Estimates for ideal, clean interfaces

K2SnCl6(111) with an In(101) overlayer by ML-estimated r2SCAN+rVV10 (remark: this method failed a lab check: work of separation) → ideal work of separation (W_sep) 0.2 J m⁻²
Al4CO4(110) with a CdBr2(0001) overlayer by ML-estimated r2SCAN+rVV10 → ideal work of separation (W_sep) 0.2 J m⁻²
ThGe(100) with a Hf(0001) overlayer by ML-estimated r2SCAN+rVV10 → ideal work of separation (W_sep) 2.8 J m⁻²
Pnma Cs2S(100) on P2/c YTaO4(001) by ML-estimated r2SCAN+rVV10 → ideal work of separation (W_sep) 0.4 J m⁻²
P-62m Pd2Si(11-21) on Pm-3m Fe4N(111) by ML-estimated r2SCAN+rVV10 → ideal work of separation (W_sep) 3.7 J m⁻²
CuCrO2(1-102) with a CdTe(110) overlayer by ML-estimated r2SCAN+rVV10 → ideal work of separation (W_sep) 0.5 J m⁻²
Pnma Nb2C(201) on I-42d CuGaS2(101) by ML-estimated r2SCAN+rVV10 (remark: this method failed a lab check: work of separation) → ideal work of separation (W_sep) 2.3 J m⁻²
ThS2(001) with a Dy(10-10) overlayer by ML-estimated r2SCAN+rVV10 (remark: this method failed a lab check: work of separation) → ideal work of separation (W_sep) 1.9 J m⁻²
Ag3AsS3(11-20) with a RuAl(110) overlayer by ML-estimated r2SCAN+rVV10 (remark: this method failed a lab check: work of separation) → ideal work of separation (W_sep) 1.9 J m⁻²
Cu2HgSiTe4(001) with a BaSnO3(100) overlayer by ML-estimated r2SCAN+rVV10 → ideal work of separation (W_sep) 1 J m⁻²
TaNi3(001) with a Ti2AlN(0001) overlayer by ML-estimated r2SCAN+rVV10 → ideal work of separation (W_sep) 5.3 J m⁻²
YPtSb(100) with an Ir(100) overlayer by ML-estimated r2SCAN+rVV10 (remark: this method failed a lab check: work of separation) → ideal work of separation (W_sep) 3.1 J m⁻²
P63/mmc Hf3Al3C5(0001) on P-4m2 AlInP2(100) [zincblende (110)] by ML-estimated r2SCAN+rVV10 (remark: this method failed a lab check: work of separation) → ideal work of separation (W_sep) 2.2 J m⁻²
SrMg2Sb2(10-11) with a SrCaGe(100) overlayer by ML-estimated r2SCAN+rVV10 → ideal work of separation (W_sep) 0.9 J m⁻²
Cs2PbCl6(100) with an Yb(100) overlayer by ML-estimated r2SCAN+rVV10 (remark: this method failed a lab check: work of separation) → ideal work of separation (W_sep) 2 J m⁻²
Ta(110) on PtSi(210) (MnP structure) by ML-estimated r2SCAN+rVV10 (remark: this method has passed no lab check, and failed one on pairs that react) → separation work 3.8 J m⁻²
Sc2S3(001) with a Nb3Au(110) overlayer by ML-estimated r2SCAN+rVV10 (remark: this method failed a lab check: work of separation) → ideal work of separation (W_sep) 2.2 J m⁻²
R3m CsGeI3(11-20) on P21/c As2S3(010) by ML-estimated r2SCAN+rVV10 → ideal work of separation (W_sep) 0.2 J m⁻²
Cu2O(111) with a MoP2(010) overlayer by ML-estimated r2SCAN+rVV10 (remark: this method failed a lab check: work of separation) → ideal work of separation (W_sep) 1.7 J m⁻²
RbSmSe2(0001) with a SrSn2As2(0001) overlayer by ML-estimated r2SCAN+rVV10 (remark: this method failed a lab check: work of separation) → ideal work of separation (W_sep) 0.3 J m⁻²
tetragonal ZrO2(100) with a PbTe(110) overlayer by ML-estimated r2SCAN+rVV10 → ideal work of separation (W_sep) 0.6 J m⁻²
Na(110) on a TaSi2(11−21) (C40 type) substrate by ML-estimated r2SCAN+rVV10 (remark: this method has passed no lab check, and failed one on pairs that react) → separation work 1.3 J m⁻²
Ba2CaWO6(110) with a BaNb4O6(001) overlayer by ML-estimated r2SCAN+rVV10 (remark: this method failed a lab check: work of separation) → ideal work of separation (W_sep) 2.7 J m⁻²
PdTe2(0001) with a CuTe(001) overlayer by ML-estimated r2SCAN+rVV10 → ideal work of separation (W_sep) 0.4 J m⁻²
I4/mmm In(101) on Fddd TiGe2(001) by ML-estimated r2SCAN+rVV10 → ideal work of separation (W_sep) 1.4 J m⁻²
WS2(0001) with an IrO2(100) overlayer by ML-estimated r2SCAN+rVV10 (remark: this method failed a lab check: work of separation) → ideal work of separation (W_sep) 0.3 J m⁻²
PbSe(111) with a SiO2(100) [P43212] overlayer by ML-estimated r2SCAN+rVV10 → ideal work of separation (W_sep) 1.5 J m⁻²
NbP(001) with an AuSn4(001) overlayer by ML-estimated r2SCAN+rVV10 → ideal work of separation (W_sep) 2.6 J m⁻²
LaZn(100) with a MnIr(101) overlayer by ML-estimated r2SCAN+rVV10 → ideal work of separation (W_sep) 3.1 J m⁻²
CrB4(101) with a CoGe2(111) overlayer by ML-estimated r2SCAN+rVV10 → ideal work of separation (W_sep) 2.6 J m⁻²
I41/amd GdVO4(100) on Ibam Ba2ZnAs2(010) by ML-estimated r2SCAN+rVV10 → ideal work of separation (W_sep) 0.8 J m⁻²
Mg4Nb2O9(0001) with an ErMg(111) overlayer by ML-estimated r2SCAN+rVV10 (remark: this method failed a lab check: work of separation) → ideal work of separation (W_sep) 2.3 J m⁻²